Compound; Space group; Theory; Plasma frequency [eV]
SrCa₃Y₇Si₃Ir; Pc; ML-r²SCAN; 1.2
rhodium zirconium telluride RhZrTe₄; P2₁; ML-r²SCAN; 2.1
Ta13Mn4Al21Rh; I4mm; ML-r²SCAN; 2.2
Zr4N; P-3m1; ML-r²SCAN; 2.8
YCu2GeSi; I4mm; ML-r²SCAN; 5.0
barium sodium boride Ba₆Na₂B; P2₁/c; ML-r²SCAN; 1.2
Ti₃B₂O; Cmmm; ML-r²SCAN; 3.4
Sr₈CoAuRh₂ intermetallic; P2/m; ML-r²SCAN; 1.8